These calculated values have been blurred a little, so none is exact

compound & space group & case & method & remark & result \\
\hline
sphalerite ZnTe & - & hydrogen in an interstitial position neighboring hydrogen in an interstitial position (H$_\text{i}$–H$_\text{i}$) & approximate DFT-HSE06 & - & binding energy (positive if they attract) (between neutral defects) 3.73 eV \\
wurtzite AlN & P6$_{3}$mc & hafnium-on-aluminum substitution neighboring a hafnium-on-aluminum substitution (Hf$_\text{Al}$–Hf$_\text{Al}$) & approximate DFT-HSE06 & - & binding energy (positive if they attract) (between neutral defects) 0.89 eV \\
diamond-cubic Ge & Fd-3m & monovacancy neighboring hydrogen in an interstitial position (V$_\text{Ge}$–H$_\text{i}$) & approximate DFT-HSE06 & - & binding energy (positive if they attract) (v_Ge(-1) + H_i(+1) → v_Ge–H_i(0)) 1.73 eV \\
zircon (ZrSiO$_{4}$) & - & phosphorus-on-silicon substitution neighboring a silicon vacancy (P$_\text{Si}$–V$_\text{Si}$) & approximate DFT-HSE06 & P_Si–v_Si can rearrange into a lower defect; v_Si(0) can rearrange into a lower defect; the host may rearrange around v_Si(0); v_Si can rearrange into a lower defect & binding energy (positive if they attract) (between neutral defects) 3.58 eV \\
cubic BN & - & carbon-on-boron substitution neighboring an oxygen-on-nitrogen substitution (C$_\text{B}$–O$_\text{N}$) & approximate DFT-HSE06 & C_B–O_N(-3) has rearranged away from the named sites; some electrons of C_B–O_N(-3) may be the host's own & binding energy (positive if they attract) (Fermi level at the conduction band's bottom) 2.04 eV \\
theta-Al$_{2}$O$_{3}$ & - & hafnium-on-aluminum substitution neighboring hydrogen in an interstitial position (Hf$_\text{Al}$–H$_\text{i}$) & approximate DFT-HSE06 & - & binding energy (positive if they attract) (between neutral defects) 3.79 eV \\
HfSiO$_{4}$ & I4$_{1}$/amd & boron-on-silicon substitution neighboring a phosphorus-on-silicon substitution (B$_\text{Si}$–P$_\text{Si}$) & approximate DFT-HSE06 & - & binding energy (positive if they attract) (between neutral defects) 5.68 eV \\
bixbyite In$_{2}$O$_{3}$ & - & magnesium-on-indium substitution neighboring an oxygen vacancy (Mg$_\text{In}$–V$_\text{O}$) & approximate DFT-HSE06 & - & binding energy (positive if they attract) (between neutral defects) 2.4 eV \\
A-type La$_{2}$O$_{3}$ & - & germanium-on-lanthanum substitution neighboring an yttrium-on-lanthanum substitution (Ge$_\text{La}$–Y$_\text{La}$) & approximate DFT-HSE06 & - & binding energy (positive if they attract) (between neutral defects) 0.3 eV \\
beta-Si3N4 & P63/m & P on Si's site next to a vacancy of Si & approximate DFT-HSE06 & the host may rearrange around P_Si–v_Si(-1); P_Si–v_Si can rearrange into a lower defect; v_Si can rearrange into a lower defect & binding energy (positive if they attract) (P_Si(+1) + v_Si(-2) → P_Si–v_Si(-1)) 2.02 eV \\
alpha-quartz SiO$_{2}$ & P3$_{2}$21 & boron-on-silicon substitution neighboring copper in an interstitial position (B$_\text{Si}$–Cu$_\text{i}$) & approximate DFT-HSE06 & - & binding energy (positive if they attract) (between neutral defects) 5.82 eV \\
monoclinic HfO$_{2}$ & P2$_{1}$/c & carbon-on-oxygen substitution neighboring a lanthanum-on-hafnium substitution (C$_\text{O}$–La$_\text{Hf}$) & approximate DFT-HSE06 & - & binding energy (positive if they attract) (between neutral defects) 3.21 eV \\
diamond cubic Si & Fd-3m & In on Si's site next to Se on Si's site & approximate DFT-HSE06 & - & binding energy (positive if they attract) (Fermi level at mid-gap) 1.64 eV \\